LaTi2 in No. 164
functional: ML-DFT-r2SCAN
plasmonic quality −ε1/ε2 at 633 nm: 0.28

LaY2Sb in No. 38
functional: ML-r²SCAN+rVV10
plasmonic quality −ε1/ε2 at 633 nm: 0.07

Pd2Y2Sn in No. 127
functional: ML-DFT-r2SCAN
plasmonic quality −ε1/ε2 at 633 nm: 0.07

Sr6In5Bi in No. 54
functional: ML-DFT-r2SCAN
plasmonic quality −ε1/ε2 at 633 nm: 0.45

Ca3Rh2Al4 in No. 12
functional: ML-DFT-r2SCAN
plasmonic quality −ε1/ε2 at 633 nm: 0.34

Ta3W2S10 in No. 164
functional: ML-DFT-r2SCAN
plasmonic quality −ε1/ε2 at 633 nm: 0.00

Sr2In5Zn3 in No. 115
functional: ML-DFT-r2SCAN
plasmonic quality −ε1/ε2 at 633 nm: 0.18

Zr3Si in No. 221
functional: ML-DFT-r2SCAN
plasmonic quality −ε1/ε2 at 633 nm: 0.13

Ca3Pt4Pd4 in No. 217
functional: ML-DFT-r2SCAN
plasmonic quality −ε1/ε2 at 633 nm: 0.34

V2Cu9Zn in No. 123
functional: ML-DFT-r2SCAN
plasmonic quality −ε1/ε2 at 633 nm: 0.29

ZrFe3Cu2Au2 in Fmm2
functional: ML-DFT-r2SCAN
plasmonic quality −ε1/ε2 at 633 nm: 0.10

Y4Mg2ZrAg7Au2 in R3
functional: ML-DFT-r2SCAN
plasmonic quality −ε1/ε2 at 633 nm: 0.37